{"formula": "non-crystalline Si0.59Ta0.41O1.92N0.19", "xc": "an ML model of a learned potential", "mass density ρ_m [g/cc]": 4.28}
{"formula": "cubic In4Rh3Ru", "sg": "Im-3m", "xc": "ML-PBEsol with spin–orbit coupling", "resistivity ρ at 300 K [μΩ cm]": 6.0}
{"formula": "Immm V3B4(001)/Fd-3m MgIn2S4(100) contact", "xc": "ML-r²SCAN+rVV10 with HSE06 band edges", "remark": "this method failed a lab check", "n-SBH [eV]": 0.40}
{"formula": "monoclinic AlY6Se3S2", "sg": "C2/m", "xc": "ML-r²SCAN", "E_form [eV per atom]": -1.87}
{"formula": "I4/mcm TiSb2(112) on R-3m BaSiF6(10-10)", "xc": "ML-r²SCAN+rVV10 with HSE06 band edges", "remark": "this method failed a lab check", "n-SBH [eV]": 3.63}
{"formula": "rhombohedral PbTl6I8", "sg": "R3m", "xc": "ML-HSE06 with spin-orbit coupling where it matters, averaged at 300 K", "average hole effective mass (HSE06) [m₀]": 0.60}
{"formula": "P-62m TaN(11-20)/R-3 Ba2BiSbO6(11-20) contact", "xc": "ML-r²SCAN+rVV10 with HSE06 band edges", "remark": "this method failed a lab check", "n-SBH [eV]": 1.01}
{"formula": "CsNaLaZnIrSe5", "sg": "C2", "xc": "ML-r²SCAN", "estimated band gap [eV]": 1.43}